Estimated by a model fitted to DFT

HfZrO4 (Pc), Ga on O's site next to interstitial F, an ordered alloy / ML-estimated HSE06 (remark: shallow levels aren't counted) / (−1/−2) thermodynamic transition level above the valence band edge 3.42 eV
rutile GeO2 (P42/mnm), interstitial H next to interstitial Na / ML-estimated HSE06 (remark: shallow levels aren't counted) / (+2/0) thermodynamic transition level above the valence band edge 3.61 eV